Crystal	Symmetry	Method	SOC-corrected cohesive energy [eV/atom]
Dy3Sn2Sb	Cmcm	ML-r²SCAN	4.48